Rough figures, taken from calculations and perturbed at random

1. wurtzite aluminium nitride (P63mc, #186), Ag_i diffusion, 1+ charge state: approximate hybrid DFT (HSE06) E_mig within the (0 0 1) plane 0.8 eV
2. rutile titanium(IV) oxide (P42/mnm, #136), V_Ti-mediated La_Ti diffusion, 5- charge state: approximate hybrid DFT (HSE06) (remark: The guest and the vacancy have formal charges of one sign, so they may repel, and be kept together only by the definition) 3D migration barrier 1.59 eV
3. LaAlO3 (R-3c), As migration by the interstitial mechanism, rhombohedral, charge -1: approximate DFT (r2SCAN) (remark: r2SCAN's barrier changed by -0.35 eV from the smaller supercell to the larger, so it may not be converged in the cell's size) 3D migration barrier 1.16 eV
4. Ag (Fm-3m), Al migration by the vacancy mechanism, fcc, on Ag's site, paired with a vacancy of Ag: approximate DFT (r2SCAN) 3D migration barrier 0.37 eV